Machine-learning estimates, not calculations

Ta2Si(101) grown on CaH2(011) by ML-r2SCAN+rVV10 (remark: this method failed a lab check: work of separation) => ideal work of separation 2.1 J m-2
ZrW2(100) grown on Mg3NF3(100) by ML-r2SCAN+rVV10 (remark: this method failed a lab check: work of separation) => ideal work of separation 1.7 J m-2
Fm-3m Cu(111) on Pm-3n Nb3Ge(111) by ML-r2SCAN+rVV10 => ideal work of separation 3.4 J m-2
FePt(001) grown on GaAs(111)B by ML-r2SCAN+rVV10 (remark: this method failed a lab check: work of separation) => ideal work of separation 3 J m-2
Nb2AlC(0001) grown on Al(111) by ML-r2SCAN+rVV10 => ideal work of separation 3.9 J m-2
R-3m RbLuS2(10-14) on F-43m AgI(111)B by ML-r2SCAN+rVV10 => ideal work of separation 0.3 J m-2
P6/mmm LaGa2(10-12) on P63/mmc Ru2B3(10-10) by ML-r2SCAN+rVV10 => ideal work of separation 2.6 J m-2
Pnma Ni2Ge(001) on Pca21 ZrO2(100) by ML-r2SCAN+rVV10 (remark: this method failed a lab check: work of separation) => ideal work of separation 1.5 J m-2
Y5Ge3(0001) grown on DyCl3(010) by ML-r2SCAN+rVV10 (remark: this method failed a lab check: work of separation) => ideal work of separation 1.5 J m-2
Nb3Sn(100) grown on LaCuO3(01-12) by ML-r2SCAN+rVV10 => ideal work of separation 6.7 J m-2
Ti(0001) grown on BaAgP(10-10) by ML-r2SCAN+rVV10 (remark: this method failed a lab check: work of separation) => ideal work of separation 1.7 J m-2
CoAl(110) on TaC(001) (rock salt structure) by ML-r2SCAN+rVV10 (remark: this method has passed no lab check, and failed one on pairs that react) => ideal work of separation 2.8 J m-2